Estimated by a model fitted to DFT

According to ML-predicted r2SCAN+rVV10, the tetragonal Ni3P(110)/rhombohedral LiPb(11-20) interface has an ideal work of separation (W_sep) of 1.6 J/m2.
At the ML-predicted r2SCAN+rVV10 level, the cubic RuAl(100)/cubic YSe(100) interface shows an ideal work of separation (W_sep) of 3 J/m2.
According to ML-predicted r2SCAN+rVV10, the hexagonal Tc(0001)/orthorhombic ThS2(100) interface (remark: this method failed a lab check: work of separation) has an ideal work of separation (W_sep) of 2 J/m2.
According to ML-predicted r2SCAN+rVV10, the hexagonal Mn5Ge3(10-10)/tetragonal InGaSb2(100) [zincblende (110)] interface (remark: this method failed a lab check: work of separation) has an ideal work of separation (W_sep) of 1.3 J/m2.
According to ML-predicted r2SCAN+rVV10, Al(111) on Ta-ended TaB2(0001) (aluminium diboride structure) (remark: this method has passed no lab check, and failed one on pairs that react) has a separation work of 4.1 J/m2.
According to ML-predicted r2SCAN+rVV10, Tl(0001) in contact with Na2O(110) (antifluorite type) (remark: this method failed a lab check: a work of adhesion's change between two substrates) has a separation work of 0.8 J/m2.
At the ML-predicted r2SCAN+rVV10 level, Ca(001) in contact with LaGaO3(120) (orthorhombic perovskite type) (remark: this method failed a lab check: a work of adhesion's change between two substrates) shows a separation work of 1.8 J/m2.
At the ML-predicted r2SCAN+rVV10 level, the α2-Ti3Al(10-10)/orthorhombic BaPd(010) interface shows an ideal work of separation (W_sep) of 1.9 J/m2.
At the ML-predicted r2SCAN+rVV10 level, the L12 ScRh3(111)/B2 HoMg(110) interface shows an ideal work of separation (W_sep) of 3.4 J/m2.
At the ML-predicted r2SCAN+rVV10 level, C2/c Al2Ge2O7(11-1) on R-3m B(01-12) shows an ideal work of separation (W_sep) of 2.4 J/m2.
According to ML-predicted r2SCAN+rVV10, the cubic ScS(100)/tetragonal CuAu(001) interface has an ideal work of separation (W_sep) of 1.7 J/m2.
According to ML-predicted r2SCAN+rVV10, the tetragonal MnIr(110)/tetragonal BaMoO4(112) interface (remark: this method failed a lab check: work of separation) has an ideal work of separation (W_sep) of 1.1 J/m2.
At the ML-predicted r2SCAN+rVV10 level, the marcasite-type NiSb2(010)/hexagonal AuSn(0001) interface shows an ideal work of separation (W_sep) of 1.6 J/m2.
According to ML-predicted r2SCAN+rVV10, Pmmn Ag3Sn(100) on Im-3m Na(110) has an ideal work of separation (W_sep) of 1.1 J/m2.
According to ML-predicted r2SCAN+rVV10, Pm-3m TlCl(110) on I4/mmm Rb2HgO2(110) has an ideal work of separation (W_sep) of 0.5 J/m2.
According to ML-predicted r2SCAN+rVV10, the hexagonal WC(10-11)/CrB-type TaB(111) interface has an ideal work of separation (W_sep) of 5.7 J/m2.
According to ML-predicted r2SCAN+rVV10, RuAl(110) on MoB(110) (α-MoB structure) (remark: this method has passed no lab check, and failed one on pairs that react) has a separation work of 4.1 J/m2.
At the ML-predicted r2SCAN+rVV10 level, the hexagonal NdGa2(0001)/InSe(0001) [P-6m2] interface (remark: this method failed a lab check: work of separation) shows an ideal work of separation (W_sep) of 2.1 J/m2.
At the ML-predicted r2SCAN+rVV10 level, the cubic Ag2O(110)/orthorhombic YFeO3(100) interface shows an ideal work of separation (W_sep) of 1.5 J/m2.
At the ML-predicted r2SCAN+rVV10 level, Fd-3m ZnGa2O4(100) on P3121 Te(10-10) shows an ideal work of separation (W_sep) of 0.5 J/m2.
At the ML-predicted r2SCAN+rVV10 level, I41md NbP(001) on I41/a CaWO4(001) (remark: this method failed a lab check: work of separation) shows an ideal work of separation (W_sep) of 1.8 J/m2.
According to ML-predicted r2SCAN+rVV10, the monoclinic NbTe2(20-1)/hexagonal CuS(0001) interface has an ideal work of separation (W_sep) of 1 J/m2.
According to ML-predicted r2SCAN+rVV10, Fddd TiSi2(010) on Pm-3m BaNbO3(100) has an ideal work of separation (W_sep) of 1.9 J/m2.
According to ML-predicted r2SCAN+rVV10, the cubic ZnS(100)/tetragonal AgAuF4(100) interface has an ideal work of separation (W_sep) of 0.7 J/m2.